Machine-learning estimates, not calculations

Calculations on Ag on Hf's site next to Li on Zr's site in HfZrO4 [Pc] (an ordered alloy) with ML-HSE06 hybrid DFT (remark: shallow levels aren't counted) yield an E(4-/3-) - E_VBM of 2.11 eV.
Calculations on V_{Si}-mediated S_{Si} diffusion in cubic SiC (silicon carbide) [F-43m, no. 216] (3C, doubly positive) with surrogate HSE06 hybrid DFT yield a migration barrier of 6.55 eV.
Calculations on a Ni interstitial neighboring a Mg dopant on a Hf site in baddeleyite-type hafnium oxide with surrogate HSE06 hybrid DFT yield an association energy for Mg_{Hf}^{2-} + Ni_{i}^{+} → (Mg_{Hf}-Ni_{i})^{-} (energy cost of separating the pair) of 1.34 eV.
Calculations on Ni on Si's site next to interstitial Fe in diamond cubic Si [Fd-3m] with ML-predicted HSE06 hybrid DFT yield an association energy for Ni_{Si}^{0} + Fe_{i}^{0} → (Ni_{Si}-Fe_{i})^{0} (energy cost of separating the pair) of 1.04 eV.
Calculations on a Ti dopant on a Be site neighboring a B dopant on a Be site in wurtzite beryllium oxide [P63mc, no. 186] with surrogate HSE06 hybrid DFT yield an association energy for B_{Be}^{+} + Ti_{Be}^{2+} → (B_{Be}-Ti_{Be})^{3+} (energy cost of separating the pair) of -1.26 eV.
Calculations on a Ni interstitial neighboring a Ti dopant on a Zr site in monoclinic zirconia [P21/c, no. 14] with ML-HSE06 hybrid DFT yield an association energy for Ti_{Zr}^{0} + Ni_{i}^{+} → (Ti_{Zr}-Ni_{i})^{+} (energy cost of separating the pair) of 0.39 eV.
Calculations on a Nb dopant on an Al site neighboring a N dopant on an O site in alpha-alumina [R-3c, no. 167] with estimated HSE06 hybrid DFT (remark: shallow levels aren't counted) yield an E(-/0) - E_VBM of 6 eV.
Calculations on a Hf dopant on a Si site neighboring a Ba dopant on a Si site in β-silicon nitride with estimated HSE06 hybrid DFT yield an association energy for Ba_{Si}^{2+} + Hf_{Si}^{0} → (Ba_{Si}-Hf_{Si})^{2+} (energy cost of separating the pair) of 0.58 eV.
With surrogate HSE06 hybrid DFT, we obtain for Sb on Ti's site next to Si on Ti's site in anatase TiO2 [I41/amd] (remark: shallow levels aren't counted) an E(+/2+) - E_VBM of 0.57 eV.
With surrogate HSE06 hybrid DFT, we obtain for a F interstitial neighboring a Fe dopant on a Sn site in α-tin monoxide (remark: shallow levels aren't counted) an E(-/0) - E_VBM of 0.54 eV.
With estimated r2SCAN meta-GGA, we obtain for V_{Ir}-mediated Fe_{Ir} diffusion in Ir (iridium) a migration barrier of 2.4 eV.
Calculations on a Li interstitial neighboring a Mo dopant on a Ga site in β-gallium oxide with surrogate HSE06 hybrid DFT yield an association energy for Mo_{Ga}^{2+} + Li_{i}^{+} → (Mo_{Ga}-Li_{i})^{3+} (energy cost of separating the pair) of -0.71 eV.
With estimated HSE06 hybrid DFT, we obtain for C on O's site next to interstitial Co in hexagonal La2O3 [P-3m1] an association energy for C_{O}^{2-} + Co_{i}^{+} → (C_{O}-Co_{i})^{-} (energy cost of separating the pair) of 1.12 eV.
With estimated HSE06 hybrid DFT, we obtain for a Se dopant on an O site neighboring an Al dopant on a Ga site in monoclinic InGaZnO4 (IGZO) [P2/m, no. 10] (ordered arrangement of the alloy atoms) (remark: shallow levels aren't counted) an E(+/2+) - E_VBM of 0.9 eV.
With ML-HSE06 hybrid DFT, we obtain for a Cl dopant on a S site neighboring a Be dopant on a Mo site in 2H-molybdenum disulfide [P63/mmc, no. 194] an association energy for Be_{Mo}^{2-} + Cl_{S}^{+} → (Be_{Mo}-Cl_{S})^{-} (energy cost of separating the pair) of 1.67 eV.
Calculations on a P dopant on a N site neighboring a Mn dopant on a Ga site in GaN (gallium nitride) with ML-HSE06 hybrid DFT yield an association energy for neutral defects (energy cost of separating the pair) of 0.64 eV.
With ML-estimated HSE06 hybrid DFT, we obtain for a Sc dopant on a La site neighboring a Na dopant on a La site in rhombohedral lanthanum aluminate an association energy for Fermi energy at the conduction band edge (energy cost of separating the pair) of 0.06 eV.
With estimated HSE06 hybrid DFT, we obtain for a Hf dopant on a Ga site neighboring a F dopant on an As site in GaAs (gallium arsenide) an association energy for F_{As}^{2+} + Hf_{Ga}^{+} → (F_{As}-Hf_{Ga})^{3+} (energy cost of separating the pair) of -0.2 eV.
With ML-predicted r2SCAN meta-GGA, we obtain for Zr migration by the interstitial mechanism in SiGe [F-43m] (ordered zinc-blende, charge +2) a migration barrier of 1.91 eV.
With ML-HSE06 hybrid DFT, we obtain for an O vacancy neighboring a Lu dopant on a Sc site in cubic scandium oxide [Ia-3, no. 206] (remark: shallow levels aren't counted) an E(-/0) - E_VBM of 5.38 eV.
Calculations on a Ni interstitial neighboring a Li interstitial in argutite (germanium dioxide) with ML-HSE06 hybrid DFT (remark: shallow levels aren't counted) yield an E(2+/3+) - E_VBM of 1.53 eV.
Calculations on a Li interstitial neighboring O at a substitutional site in cubic C (carbon) [Fd-3m, no. 227] with ML-estimated HSE06 hybrid DFT (remark: shallow levels aren't counted) yield an E(0/+) - E_VBM of 2.13 eV.
With ML-HSE06 hybrid DFT, we obtain for a Mn interstitial neighboring a B dopant on a Ga site in GaSb (gallium antimonide) an association energy for neutral defects (energy cost of separating the pair) of 0.19 eV.
Calculations on a Cl interstitial neighboring an Al dopant on a Si site in sinoite (disilicon dinitride oxide) with ML-HSE06 hybrid DFT (remark: shallow levels aren't counted) yield an E(0/+) - E_VBM of 0.16 eV.